Estimates, from a fitted model

# ML-estimated band gap [eV]; ML-estimated highest Γ-point phonon frequency [cm⁻¹]; ML-estimated Debye temperature θ_D [kelvins]; ML-estimated Young's modulus [GPa]
AuP₃ (No. 204) is 0.73, 510, 302, 110
K₂AgFe₃Se₆ is 0.69, 290, 175, 26
KIn(GeSe₃)₂ is 2.19, 320, 177, 31
AsCd₂O₆Y is 3.64, 820, 374, 120
Rb2BaNb1.9Ta0.1Se11 is 1.48, 320, 163, 28
Rb₃Ir₂Cl₉ is 2.19, 350, 150, 22
Cs₄Ta₃Se₁₄ is 1.63, 300, 126, 19
Be₃P₂ is 1.56, 680, 751, 180
BiCuOTe₀.₆Se₀.₄ is 0.51, 400, 215, 67
Ge₀.₇₅Sn₀.₂₅As is 0.58, 260, 247, 70
Cd₀.₄₅Mg₀.₅₅O is 3.83, 490, 525, 200
Mn₀.₂Sr₀.₈Te₉ is 0.49, 160, 147, 35
SrAg(BSe₂)₃ is 2.23, 780, 194, 36
La0.3Pr0.7Br3 is 4.85, 180, 173, 34
Pr₂Ti₂O₇ is 3.42, 770, 500, 220
Cs₂RbTbCl₆ (No. 225) is 6.66, 280, 155, 21